SrCN2(11-20)/Ta2O5(111); ML-r2SCAN+rVV10 with HSE06 band edges; valence offset (film less substrate): 1.79 eV
Ba2InO6Pa in R-3, La_Ba; an ML model of the study of a defect (r2SCAN, against HSE06's band edges) (remark: further charges may be stable); defect's formation energy in mid-gap, under the growth that favours it: 0.08 eV
amorphous Ti34P14Lu52; ML-r2SCAN+rVV10 (remark: a learned potential made the glass); formation energy: -0.39 eV/atom
Ra3CaTa2O9 in P-3m1; ML-HSE06 hybrid DFT; electronic permittivity: 4.04
BaSn3Zn3 in R-3m; ML-r2SCAN meta-GGA; plasma frequency: 3.49 eV
CHo2Te(11-24) slab in P63/mmc; ML-r2SCAN meta-GGA; adsorption energy of CO by r2SCAN: -2.10 eV
bcc wolfram, Co as a dilute alloying solute; ML-r2SCAN meta-GGA; heat of solution from its element: 1.19 eV
VSe2/1L WSi2N4 junction; ML-r2SCAN+rVV10; unrelaxed work of separation: 0.31 J/m²
Li3AsP2H6O18 in R3c; ML-r2SCAN meta-GGA; formation energy: -1.64 eV per atom
dihafnium silicide(20-21) slab in P-62m; ML-r2SCAN meta-GGA; surface energy: 2.21 J/m²
AlNaS2(001) slab in P-4m2; ML-r2SCAN meta-GGA; ionization potential: 3.28 eV
RuY2Zn6 in P-3m1, pair of Zn_Ru and Ru_Zn antisite defects, charge: 0; ML-r2SCAN meta-GGA; energy to exchange two nearby atoms: 0.41 eV
NaScP2S6 in P-31c, Na–Sc antisite pair, charge: 0; ML-r2SCAN+rVV10; energy to exchange two nearby atoms: 1.46 eV
BaO4SiSr in P212121; ML-r2SCAN meta-GGA; static dielectric constant: 13.8
Ru3V in P63/mmc; ML-PBEsol + spin-orbit coupling; resistivity at 300 K: 33.1 μΩ cm
Si4Ti5(021) slab in Pnma; ML-r2SCAN meta-GGA; work function: 4.07 eV
MgCu2–BP(110) interface; ML-r2SCAN meta-GGA; interface energy: 1.48 J/m²
Cl2Lu(0001) slab in P63/mmc; ML-r2SCAN+D4; surface energy: 0.07 J/m²
Zn(0001) on a Pd2Si(11−21) substrate; ML-r2SCAN+rVV10 (remark: this method failed a lab check); work of separation: 1.98 J/m²
Al5Ir2O10 in C2221; ML-PBEsol+U (remark: without LO-TO splitting); highest zone-center phonon frequency: 816 cm⁻¹
a-Si0.52Al0.39Sr0.09O0.93N0.523; ML-r2SCAN meta-GGA (remark: a learned potential made the glass); estimated gap with tail states: 3.43 eV
amorphous Sb40S41Ga19; ML-r2SCAN meta-GGA (remark: a learned potential made the glass); static dielectric constant: 24.0
junction between Pb0.5Ba0.5TiO3 and KTaO3 on KTaO3(001); an ML model of a dielectric-dependent hybrid + spin-orbit coupling (remark: this method failed a lab check); electron barrier from the first layer into the second: 0.25 eV
Sc3FeC4 in Immm, neutral C vacancy, C-rich; ML-r2SCAN meta-GGA; formation energy: 1.62 eV